Estimated by a model fitted to DFT

Formula	Method	Remark	Work of separation W$_{sep}$ [J m-2]
MoC(10$\bar{1}$0) [P$\bar{6}$m2]/SnSb$_2$Te$_4$(0001) [R$\bar{3}$m]	ML-predicted r2SCAN+rVV10	this method failed a lab check: work of separation	0.59